Estimated by a model fitted to DFT

| Crystal | Theory | Remark | Result |
|---|---|---|---|
| LuS(100) covered by NiSb(10-11) | ML-predicted r²SCAN+rVV10 | - | work of interfacial separation 2.13 J/m² |
| Tl(0001) on ZrO2(111) (baddeleyite structure) | ML-predicted r²SCAN+rVV10 | this method failed a lab check: a work of adhesion's change between two substrates | work of separation (WoS) 0.46 J/m² |
| LuMg(110) covered by Ta2C(0001) | ML-predicted r²SCAN+rVV10 | - | work of interfacial separation 3.34 J/m² |
| cubic LaAlO3(110) covered by Cs2GeF6(110) | ML-predicted r²SCAN+rVV10 | - | work of interfacial separation 0.64 J/m² |